Machine-learning estimates, not calculations

Crystal	Symmetry	Case	Theory	Remark	Result
diamond-cubic germanium	Fd-3m, cubic	vacancy-mediated Ta diffusion on the Ge sublattice, charge state -2	ML-estimated r²SCAN	-	migration barrier 1.42 eV
zinc blende ZnS	F-43m, cubic	diffusion of interstitial Sn, charge state 0	estimated HSE06	-	migration barrier 0.85 eV
monoclinic hafnium oxide	P21/c, monoclinic	Y on the Hf site complexed with N in an interstitial position	ML-estimated HSE06	shallow levels aren't counted	triple donor level (3+/2+) above Ev 0.11 eV
diamond (carbon)	-	substitutional In dopant complexed with a substitutional In dopant	ML-HSE06	-	pair binding energy (neutral defects, energy cost of separating the pair) 3.48 eV
CuAu-I ordered In0.5Ga0.5As	-	Cl on the As site complexed with Si on the In site, an ordered alloy	ML-HSE06	shallow levels aren't counted	triple donor level (3+/2+) above Ev 0.13 eV
alpha-quartz silica	-	Sr on the Si site complexed with the O self-interstitial	surrogate HSE06	shallow levels aren't counted	transition level (2−/4−) below Ec 2.07 eV
β-Ga2O3	C2/m	Na on Ga's site next to a vacancy of O	surrogate HSE06	shallow levels aren't counted	double donor level (2+/1+) above Ev 0.5 eV
theta-alumina	-	Si on the Al site complexed with Si on the Al site	surrogate HSE06	shallow levels aren't counted	transition level (2+/0) above Ev 5.46 eV
wurtzite GaN	P63mc	Si on Ga's site next to interstitial Mn	ML-estimated HSE06	-	pair binding energy (neutral defects, energy cost of separating the pair) 0.14 eV
beta-silicon nitride	-	Ca on the Si site complexed with the Si self-interstitial	surrogate HSE06	shallow levels aren't counted	donor level (1+/0) above Ev 1.13 eV
4H-silicon carbide	P63mc, hexagonal	vacancy-mediated Co diffusion on the Si sublattice, charge state +2	ML-r²SCAN	-	migration barrier 5.09 eV
cubic indium oxide	-	Al on the In site complexed with P on the O site	ML-HSE06	-	pair binding energy (Al_In^{0} + P_O^{3+} -> (Al_In–P_O)^{3+}, energy cost of separating the pair) 1.21 eV
monoclinic InGaZnO4 (IGZO)	P2/m, monoclinic	F on the O site complexed with P on the O site, an ordered alloy	surrogate HSE06	-	pair binding energy (neutral defects, energy cost of separating the pair) 1.53 eV
zinc-blende InP	F-43m	Na on In's site next to O on P's site	estimated HSE06	-	pair binding energy (Na_In^{1-} + O_P^{1+} -> (Na_In–O_P)^{0}, energy cost of separating the pair) 1.44 eV
diamond-cubic silicon	Fd-3m, cubic	diffusion of interstitial Br, charge state +3	ML-estimated r²SCAN	-	migration barrier 1.96 eV
h-boron nitride	P63/mmc, hexagonal	B antisite on the N site complexed with Se on the N site	estimated HSE06	-	pair binding energy (B_N^{0} + Se_N^{1+} -> (B_N–Se_N)^{1+}, energy cost of separating the pair) 0.51 eV
zinc-blende AlAs	F-43m	interstitial C next to interstitial H	ML-HSE06	-	pair binding energy (C_i^{1-} + H_i^{1+} -> (C_i–H_i)^{0}, energy cost of separating the pair) 1.86 eV
tetragonal strontium titanate	I4/mcm, tetragonal	Fe on the Ti site complexed with Ni in an interstitial position	ML-estimated HSE06	-	pair binding energy (neutral defects, energy cost of separating the pair) 2.51 eV
zircon-type ZrSiO4	-	Na on the Si site complexed with Cu in an interstitial position	surrogate HSE06	-	pair binding energy (Na_Si^{1-} + Cu_i^{1+} -> (Na_Si–Cu_i)^{0}, energy cost of separating the pair) 2.74 eV
cassiterite (tin dioxide)	-	I on the O site complexed with Zr on the Sn site	ML-predicted HSE06	-	pair binding energy (I_O^{1+} + Zr_Sn^{0} -> (I_O–Zr_Sn)^{1+}, energy cost of separating the pair) 0.23 eV
zinc-blende GaAs	F-43m	Ga on As's site next to W on Ga's site	surrogate HSE06	shallow levels aren't counted	acceptor level (0/1−) above Ev 0.93 eV
rutile germanium dioxide	-	Be on the Ge site complexed with an O-site vacancy	ML-HSE06	-	pair binding energy (neutral defects, energy cost of separating the pair) 5.75 eV
CoSi2	Fm-3m	S migration by the vacancy mechanism, fluorite-type, on Si's site, paired with a vacancy of Si	surrogate r²SCAN	-	migration barrier 2.2 eV
2H-molybdenum disulfide	-	Ti on the Mo site complexed with Li in an interstitial position	surrogate HSE06	-	pair binding energy (Ti_Mo^{2-} + Li_i^{1+} -> (Ti_Mo–Li_i)^{1-}, energy cost of separating the pair) 0.91 eV
wurtzite BeO	P63mc	vacancy of Be next to interstitial N	ML-predicted HSE06	shallow levels aren't counted	acceptor level (0/1−) above Ev 2.63 eV
tetragonal zirconia	P42/nmc, tetragonal	diffusion of interstitial Cr, charge state +3	surrogate r²SCAN	-	migration barrier 2.01 eV
A-type lanthanum oxide	-	C on the La site complexed with K in an interstitial position	ML-HSE06	shallow levels aren't counted	transition level (4+/3+) above Ev 0.33 eV
rutile (titanium dioxide)	-	Fe on the Ti site complexed with Cu in an interstitial position	surrogate HSE06	shallow levels aren't counted	triple donor level (3+/2+) above Ev 0.49 eV